Predictions of a model fitted to DFT for possibly hypothetical materials (not first-principles results)

With ML-r2SCAN+U, we obtain for Cu2As2O7 (space group C2/c) a bulk modulus −V(∂P/∂V) of 67 GPa.